Estimates, from a fitted model

Columns: ML-estimated band gap energy [eV]; ML-estimated formation enthalpy [eV/atom]
Cu2CdGeS1.55Se2.45 | 1.59, -0.45
NaY0.1La0.9S3 | 2.56, -1.7
SrHgSiS1.2Te2.8 | 1.70, -0.80
Zn0.1Mg0.9SnAs2 | 1.09, -0.36
BaSbSe3 | 1.38, -1.1
Ba2RbCu3S5 | 0.71, -1.2
Hf0.36SrTi0.64O3 | 3.34, -3.5
Rb4Li3Y2Cl13 | 7.22, -2.4
AlAs0.67P0.33 | 2.16, -0.68
Ba2Zn0.8Cd0.2Se3 | 2.63, -1.8
KMg2IO6 | 4.05, -1.8
R-3m Li2BiI5 | 1.75, -0.8
aluminium oxyfluoride | 9.91, -3.7
AgAl0.6Ga0.4O2 | 2.82, -1.9
Rb2PbC2 | 1.96, 0.11
Fm-3m Cs2TeH6 | 3.61, -0.33
K2Sn(HfSe3)2 | 1.39, -1.3
B2As2OsS10 | 1.71, -0.33
TmCoO2.9N0.1 | 1.92, -2.7
CrFe2I2O11 | 1.88, -1.1
Rb4MnAs2S8 | 2.10, -0.9
Pbca Sn0.8Pb0.2O2 | 3.00, -1.7
Ba2P0.6Sb1.4O7 | 4.06, -2.6
Si0.15TePb0.85 | 0.41, -0.31
KTa3Te1.2Ir0.8O12 | 3.05, -2.3
Li0.03K2.97Sb | 1.08, -0.49
Cs3Sb0.22Bi1.78Cl9 | 3.03, -1.6
ErAgTe2 | 1.23, -1.0
Lu0.9Nd0.1VO4 | 3.71, -3.1
InCuSe0.07Te1.93 | 0.97, -0.34
R3m InTe0.8Se0.2 | 0.55, -0.43
KSbWS6 | 1.94, -0.60